Predictions of a model fitted to DFT for possibly hypothetical materials (not simulated directly).

We ran ML-r2SCAN+rVV10 with HSE06 band edges on 1L-Bi2Te3 supported on Bi(0001) (remark: this method failed a lab check) and found that its n-type barrier height is -0.73 eV. We ran ML-r2SCAN+rVV10 with HSE06 band edges on 1L-TiS3 supported on graphite (remark: this method failed a lab check) and found that its n-type barrier height is 0.30 eV. When 1L-Bi2Se3 supported on Cu(100) is calculated with ML-r2SCAN+rVV10 with HSE06 band edges (remark: this method failed a lab check), the n-type barrier height is -0.80 eV. When 1L-ZrSe2 supported on IrTe2 is calculated with ML-r2SCAN+rVV10 with HSE06 band edges (remark: this method failed a lab check), the n-type barrier height is 0.26 eV. We ran ML-r2SCAN+rVV10 with HSE06 band edges on monolayer SnO on MoSi2(110) (remark: this method failed a lab check) and found that its n-type barrier height is 1.62 eV. We ran ML-r2SCAN+rVV10 with HSE06 band edges on 1L-BiOI supported on TaSe2 (remark: this method failed a lab check) and found that its n-type barrier height is 0.76 eV. When 1L-SnSe supported on IrO2(110) is calculated with ML-r2SCAN+rVV10 with HSE06 band edges (remark: this method failed a lab check), the n-type barrier height is 0.90 eV. We ran ML-r2SCAN+rVV10 with HSE06 band edges on monolayer PdSe2 on graphite (remark: this method failed a lab check) and found that its n-type barrier height is 0.99 eV. When 1L-GaTe supported on Zn(10-10) is calculated with ML-r2SCAN+rVV10 with HSE06 band edges (remark: this method failed a lab check), the n-type barrier height is 0.70 eV. We ran ML-r2SCAN+rVV10 with HSE06 band edges on 1L-MoSe2 supported on WSi2(110) (remark: this method failed a lab check) and found that its n-type barrier height is 0.60 eV. We ran ML-r2SCAN+rVV10 with HSE06 band edges on 1L-MoS2 supported on Rh(111) (remark: this method failed a lab check) and found that its n-type barrier height is 0.86 eV. We ran ML-r2SCAN+rVV10 with HSE06 band edges on monolayer MoSSe (Se side down) on Sn(101) (remark: this method failed a lab check) and found that its n-type barrier height is 0.88 eV. We ran ML-r2SCAN+rVV10 with HSE06 band edges on 1L-Bi2Te3 supported on Ni(100) (remark: this method failed a lab check) and found that its n-type barrier height is -0.61 eV. We ran ML-r2SCAN+rVV10 with HSE06 band edges on 1L-ZrNCl supported on RuAl(110) (remark: this method failed a lab check) and found that its n-type barrier height is 0.16 eV. We ran ML-r2SCAN+rVV10 with HSE06 band edges on monolayer WSSe (S side down) on HfSiS (remark: this method failed a lab check) and found that its n-type barrier height is 0.79 eV. We ran ML-r2SCAN+rVV10 with HSE06 band edges on 1L-PtTe2 supported on Sn(101) (remark: this method failed a lab check) and found that its n-type barrier height is 0.70 eV.